Cs$_2$GeSe$_3$ in P2$_1$/c, monoclinic by ML-GW (G₀W₀@r2SCAN) → predicted band gap 3.7 eV
LaCoSrO4 in Pnma, (210) surface, from the bulk band edges by ML-HSE06 → ionization energy 5.8 eV
PtTe in P6$_3$/mmc, hexagonal by ML-r2SCAN, quasi-harmonic to first order → mean linear thermal expansion at 300 K by r2SCAN 13 10⁻⁶/K
Pb$_2$Ru$_2$Lu$_4$Er$_2$O$_{17}$ in Fd-3m, cubic, at 300 K by ML-r2SCAN → isotopically pure lattice thermal conductivity 2.0 W/(m K)
Si$_{1-x}$Ge$_x$ (x = 0.75)/Ge$_{1-x}$Sn$_x$ (x = 0.09375) heterojunction, coherently strained to (001)-oriented Si$_{0.375}$Ge$_{0.625}$ by ML-HSE06 + SOC (remark: this method failed a lab check) → hole barrier from the first layer into the second -0.5 eV
amorphous P$_{0.5}$Se$_{0.39}$As$_{0.11}$ by ML-r2SCAN+rVV10 (remark: a learned potential made the glass) → density 3.6 g/cm³
CdTe/In$_x$Al$_{1-x}$As (x = 0.3125) heterojunction, coherently strained to (001)-oriented InP by ML-HSE06 + SOC (remark: this method failed a lab check) → electron barrier from the first layer into the second 0.2 eV
BeCdZn2P4 in P2_1 by ML-r2SCAN → predicted band gap 1.0 eV
TiSnWO7 in P21/c by ML-r2SCAN → mean electron effective mass 1.1 m_e
Ag$_3$Mn in P2/m, monoclinic by ML-r2SCAN → predicted band gap 0.0 eV
Si$_5$O$_{25}$Sb$_6$ in R-3, rhombohedral by ML-r2SCAN+rVV10 → predicted band gap 3.1 eV
ordered Sr$_{0.25}$Ca$_{0.75}$Ni$_2$ (21-31) in R3m, rhombohedral by ML-r2SCAN → work function 2.8 eV